| Formula | Symmetry | System | Functional | ΔEf [eV] |
|---|---|---|---|---|
| Rh2HoGe2 | I4/mmm | neutral holmium-site vacancy (V_Ho), Ho-rich | ML-r²SCAN | 3.80 |
| Ti10PtSb5 | I422 | neutral Pt vacancy, Pt-rich | ML-r²SCAN | 3.23 |
| IrBaCaSi2 | I-4m2 | neutral iridium-site vacancy (V_Ir), Ir-rich | ML-r²SCAN | 2.28 |
| Cu4CaO3 | Pmmm | neutral calcium-site vacancy (V_Ca), Ca-rich | ML-r²SCAN | 5.58 |
| CdH2SCl2 | Cmc21 | neutral Cl vacancy, Cl-rich | ML-r2SCAN+rVV10 | 3.16 |
| Sc2CaSe4 | Fd-3m | neutral selenium-site vacancy (V_Se), Se-rich | ML-r2SCAN+rVV10 | 4.40 |
| HgCu2GeTe4 | I-42m | neutral mercury-site vacancy (V_Hg), Hg-rich | ML-r2SCAN+rVV10 | 0.62 |
| CsNbMoSe2S2 | Pmm2 | neutral S vacancy, S-rich | ML-r2SCAN+rVV10 | 3.66 |
| Ga2Pd | Fm-3m | neutral gallium-site vacancy (V_Ga), Ga-rich | ML-r²SCAN | 1.26 |
| Ca4Zr | C2/m | neutral calcium-site vacancy (V_Ca), Ca-rich | ML-r²SCAN | 1.09 |
| Zr4La2Si3 | I4/mcm | neutral zirconium-site vacancy (V_Zr), Zr-rich | ML-r²SCAN | 1.95 |
| Na2Yb2O5 | C2/m | neutral ytterbium-site vacancy (V_Yb), Yb-rich | ML-r²SCAN | 10.63 |